Machine-learning estimates, not calculations

| crystal | symmetry | system | functional | remark | result |
|---|---|---|---|---|---|
| carbon | No. 227 | Pd hopping between interstitial positions, diamond-cubic, 1+ charge state | ML-r2SCAN meta-GGA | - | migration barrier 3.07 eV |
| baddeleyite-type hafnia | - | substitutional Si on the Hf site neighboring vanadium in an interstitial position | ML-predicted HSE06 hybrid DFT | shallow levels aren't counted | (+3/+2) charge transition level above the VBM 2.67 eV |